Machine-learning estimates for known or invented materials:

We ran ML-r²SCAN on Th3Cu2S7 (P21/c) and found that its isotopically pure average lattice thermal conductivity at 300 K (r2SCAN, BTE) is 1.4 W/(m K).

We ran ML-r²SCAN on CaAgIrS3 (R-3m) (at 300 K) and found that its lattice thermal conductivity κ_pure of isotopically pure material is 2.3 W/(m K).

When C18H8O2S2 (Pmma) (calculated at 300 K) is calculated with ML-r²SCAN+rVV10, the lattice thermal conductivity κ_pure of isotopically pure material is 3.0 W/(m K).

When Ni2V3AsO12 (P21) (calculated at 300 K) is calculated with ML-r²SCAN+U, the lattice thermal conductivity κ_pure of isotopically pure material is 2.6 W/(m K).

When Tm2CaBaH2S2O2 (P21/c) (temperature: 300) is calculated with ML-r²SCAN, the isotopically pure average lattice thermal conductivity at 300 K (r2SCAN, BTE) is 4 W/(m K).

We ran ML-r²SCAN on SrRuAsO6 (P312) (at 300 K) and found that its lattice thermal conductivity κ_pure of isotopically pure material is 8 W/(m K).

We ran ML-r²SCAN+rVV10 on ZnHgTe2 (Ibam) (temperature: 300) and found that its isotopically pure average lattice thermal conductivity at 300 K (r2SCAN, BTE) is 0.9 W/(m K).

We ran ML-r²SCAN on Mo2Zr8N6O13 (Cmc21) (calculated at 300 K) and found that its lattice thermal conductivity κ_pure of isotopically pure material is 4 W/(m K).

We ran ML-r²SCAN on Tm4SiO8 (P-62m) and found that its isotopically pure average lattice thermal conductivity at 300 K (r2SCAN, BTE) is 3.1 W/(m K).

When Li9H3O8 (I4/mcm) (calculated at 300 K) is calculated with ML-r²SCAN, the lattice thermal conductivity κ_pure of isotopically pure material is 4 W/(m K).

When Al3CuAs2Se2 (P-4m2) (calculated at 300 K) is calculated with ML-r²SCAN, the lattice thermal conductivity κ_pure of isotopically pure material is 10 W/(m K).

When Bi6Zn2TaDy3O18 (P21) (temperature: 300) is calculated with ML-r²SCAN, the isotopically pure average lattice thermal conductivity at 300 K (r2SCAN, BTE) is 1.2 W/(m K).

When HfGeW2O10 (Cc) (temperature: 300) is calculated with ML-r²SCAN, the isotopically pure average lattice thermal conductivity at 300 K (r2SCAN, BTE) is 2.8 W/(m K).

We ran ML-r²SCAN on NdNb7Pd3S12 (C2) (at 300 K) and found that its lattice thermal conductivity κ_pure of isotopically pure material is 2.0 W/(m K).

We ran ML-r²SCAN+U on Ra2GeCd2O6 (C2/m) (calculated at 300 K) and found that its lattice thermal conductivity κ_pure of isotopically pure material is 2.3 W/(m K).

We ran ML-r²SCAN+rVV10 on AlMgNaSi3As6 (P21/c) and found that its isotopically pure average lattice thermal conductivity at 300 K (r2SCAN, BTE) is 1.9 W/(m K).